# Properties predicted by machine learning (not calculations)

Calculations on Al1 Ca2 Se5 Tm1 (space group Cmc21) (at a temperature of 300 K) with ML-r2SCAN yield an isotopically pure lattice thermal conductivity of 1.24 W/(m K).

With ML-r2SCAN, we obtain for Be15MnS16 (space group I-43m) (at 300 K) an isotopically pure lattice thermal conductivity of 50 W/(m K).

With ML-r2SCAN, we obtain for Ba1 O4 Ra2 (space group Fmmm) (temperature: 300) a mean lattice thermal conductivity with one isotope of each element at 300 K by the Boltzmann equation in r2SCAN of 1.34 W/(m K).

Calculations on Al1 As2 Rb1 Zn1 (space group Cmme) (at a temperature of 300 K) with ML-r2SCAN+rVV10 yield an isotopically pure lattice thermal conductivity of 2.18 W/(m K).

With ML-r2SCAN, we obtain for Cu1 N4 Sc1 Ti2 (space group P-3m1) (temperature: 300) a mean lattice thermal conductivity with one isotope of each element at 300 K by the Boltzmann equation in r2SCAN of 8.3 W/(m K).

Calculations on Co7 Cu2 Ge1 O11 (space group P4mm) (at a temperature of 300 K) with ML-r2SCAN+U yield an isotopically pure lattice thermal conductivity of 10.8 W/(m K).

With ML-r2SCAN, we obtain for Ba1 Bi2 Cu3 Ge1 O9 (space group P63) a mean lattice thermal conductivity with one isotope of each element at 300 K by the Boltzmann equation in r2SCAN of 1.46 W/(m K).

With ML-r2SCAN+rVV10, we obtain for Cs1 S6 Sc1 Te1 (space group P21/c) (at a temperature of 300 K) an isotopically pure lattice thermal conductivity of 0.74 W/(m K).

Calculations on Pa16I7N24Cl (space group C2/m) (at 300 K) with ML-r2SCAN+rVV10 yield an isotopically pure lattice thermal conductivity of 3.7 W/(m K).

Calculations on O3 Sn2 (space group Pnma) (temperature: 300) with ML-r2SCAN yield a mean lattice thermal conductivity with one isotope of each element at 300 K by the Boltzmann equation in r2SCAN of 6.9 W/(m K).

Calculations on N4 W1 Zn3 (space group P-43m) (temperature: 300) with ML-r2SCAN yield a mean lattice thermal conductivity with one isotope of each element at 300 K by the Boltzmann equation in r2SCAN of 52 W/(m K).

With ML-r2SCAN+U, we obtain for Cr1 Ge1 Hf1 O6 (space group P42nm) (at a temperature of 300 K) an isotopically pure lattice thermal conductivity of 8.2 W/(m K).